Surrogate-model predictions

α-quartz SiO2, complex of sodium at a silicon site and oxygen substituting for silicon
functional: ML-HSE06
charge-conserving binding energy for Na_Si(+1) + O_Si(+1) → Na_Si–O_Si(+2): 1.92 eV

wurtzite AlN [P63mc], As on N's site next to Zn on Al's site
functional: ML-predicted HSE06
stabilization energy of the pair in As_N(+2) + Zn_Al(0) → As_N–Zn_Al(+2): 2.26 eV

4H-SiC, 1NN complex of Cu at an interstitial site with the Si vacancy
functional: ML-HSE06
association energy for v_Si(0) + Cu_i(+1) → v_Si–Cu_i(+1): 1.94 eV

rock-salt MgO, nearest-neighbor pair of a magnesium vacancy and selenium replacing an oxygen atom
functional: ML-predicted HSE06
defect-pair binding energy for Se_O(+3) + v_Mg(+1) → Se_O–v_Mg(+4): 5.49 eV

zinc-blende ZnSe, 1NN complex of Ba on the Zn sublattice with a single Hf atom replacing Zn
functional: surrogate HSE06
E_B (neutral): 0.1 eV

α-Al2O3, nearest-neighbour configuration of a single Cu interstitial and Ge at a site normally held by Al
functional: ML-HSE06
neutral complex dissociation energy: 3.66 eV

silicon, nearest-neighbor pair of a N interstitial and an Y_Si substitution
functional: ML-estimated HSE06
binding energy, neutral complex from neutral partners: 1.52 eV

zinc-blende GaAs [F-43m], F_As substitution next to Mg replacing a Ga atom
functional: ML-HSE06
binding energy when E_F lies at the conduction band's bottom: 1.04 eV

beta-Ga2O3, Ge substituting for Ga immediately neighbouring one F atom in an interstitial position
functional: ML-estimated HSE06
charge-neutral pair binding energy: 3.29 eV

monoclinic HfO2, As-on-O substitution adjacent to one Cu atom in an interstitial position
functional: ML-estimated HSE06
binding energy of the pair in charge state 0: 1.05 eV

wurtzite GaN [P63mc], F on N's site next to Mo on Ga's site
functional: ML-HSE06
charge-neutral pair binding energy: 0.95 eV

cubic In2O3, Sn atom occupying an In site paired with an extra, interstitial N atom
functional: ML-HSE06
binding energy of the 0 complex: 0.64 eV

monoclinic ZrO2, nearest-neighbour pair of the Al_Zr substitutional defect and the In-on-Zr substitution
functional: estimated HSE06
energy released by the reaction Al_Zr(-1) + In_Zr(-1) → Al_Zr–In_Zr(-2): 0.02 eV

beta-Si3N4 [P63/m], Ti atom occupying a Si site beside a Na atom occupying a Si site
functional: surrogate HSE06
energy lowering upon pairing, Na_Si(0) + Ti_Si(0) → Na_Si–Ti_Si(0): 0.52 eV

quartz-type GeO2, 1NN complex of the Y_Ge substitutional defect with substitutional Li on the Ge site
functional: ML-HSE06
binding energy (positive if they attract) (Li_Ge(-1) + Y_Ge(-1) → Li_Ge–Y_Ge(-2)): 1.02 eV

zinc-blende ZnTe, nearest-neighbor pair of a Cl atom occupying a Te site and substitutional Al on the Zn sublattice
functional: ML-HSE06
binding energy at E_F = the conduction band's bottom: 0.83 eV

hexagonal La2O3 [P-3m1], Ag_La-V_O complex
functional: ML-predicted HSE06
binding energy (positive if they attract) (Ag_La(-1) + v_O(+2) → Ag_La–v_O(+1)): 0.99 eV

Hf0.5Zr0.5O2 in hafnia's polar orthorhombic form, with Hf and Zr in alternate (001) planes, Re_Hf-V_Zr pair
functional: estimated HSE06
pair binding energy (Re_Hf(+1) + v_Zr(-4) → Re_Hf–v_Zr(-3)): 0.93 eV

diamond, interstitial C next to interstitial Li
functional: surrogate HSE06
binding energy, neutral complex from neutral partners: 4.58 eV